| Crystal | Space group | Functional | Imaginary dielectric function ε2(633 nm) |
|---|---|---|---|
| rhombohedral Bi2SrU | R-3m | ML-r2SCAN+rVV10 | 8 |
| orthorhombic AlHf2Sc2 | Cmcm | ML-r²SCAN | 22 |
| tetragonal Ge3InLa2Ta3Ti3 | I4/mmm | ML-r²SCAN | 19 |
| HgPt2B2 | C2/m | ML-r²SCAN | 19 |
| tetragonal FOTi4 | I41md | ML-r²SCAN | 21 |
| Sr6Mg2Mn4Zn9Ag3 | Cmmm | ML-r²SCAN | 14 |
| monoclinic Ca4Mg3Rh2 | C2/m | ML-r²SCAN | 9 |
| orthorhombic Al2InZr2 | Cmmm | ML-r²SCAN | 22 |
| tetragonal Cu9Pd2Pt | P4/mmm | ML-r²SCAN | 17 |
| orthorhombic Au10Cu2La | Fmmm | ML-r²SCAN | 13 |
| tetragonal BaMg2RhZr | P4/mmm | ML-r²SCAN | 16 |
| monoclinic NiSrTaTe5 | Cm | ML-r2SCAN+rVV10 | 11 |
| hexagonal Al6MnRu | P-6m2 | ML-r²SCAN | 22 |
| hexagonal Au3Ga4PdZn8 | P63/mmc | ML-r²SCAN | 30 |
| Nb4InAu2N | P-6m2 | ML-r²SCAN | 24 |
| Co2NiZnN | P4/mmm | ML-r²SCAN | 17 |
| SrSe2Si2 | P4/nmm | ML-r²SCAN | 6 |
| orthorhombic PdSe3U | Pnma | ML-r²SCAN | 13 |
| hexagonal In2Mg6Ni | P-62m | ML-r²SCAN | 29 |
| AsRh2Pt2 | P4mm | ML-r²SCAN | 24 |
| hexagonal Ir2Pd3Ti3 | P-62m | ML-r²SCAN | 24 |
| orthorhombic Mn2O6SrY | Pmn21 | ML-r2SCAN+U | 3 |
| hexagonal Bi4La2NaSi4 | P-6m2 | ML-r2SCAN+rVV10 | 19 |
| ThCo2Al5 | Immm | ML-r²SCAN | 20 |